{"formula": "β-Al0.75In0.5Ga0.75O3/β-AlIn0.25Ga0.75O3 heterojunction on β-Al1.5In0.5O3(010)", "xc": "an ML model of a dielectric-dependent hybrid + spin-orbit coupling", "remark": "this method failed a lab check", "VBM of β-Al0.75In0.5Ga0.75O3 relative to β-AlIn0.25Ga0.75O3 [eV]": 0.13}
{"formula": "Ag2Al25Ir10Zn3", "sg": "Immm", "xc": "ML-r²SCAN", "bare plasma frequency ωpl [eV]": 3.42}